## C<sub>13</sub>H<sub>12</sub>HgN<sub>8</sub> (P-1)
ML-DFT-r2SCAN results
sum of infrared (IR) band intensities: 5197 km/mol

## potassium sodium vanadium bromide (K<sub>2</sub>NaVBr<sub>6</sub>) (Fm-3m)
ML-r2SCAN+U+rVV10 shifted to the HSE06 gap results
direct-transition absorption coefficient α(589 nm): 0.0 per μm